A fitted model's guesses for materials that may not exist (not calculations).

compound	symmetry	theory	B0 [GPa]
P4O4BrF3	P-1, No. 2	ML-r2SCAN+rVV10	12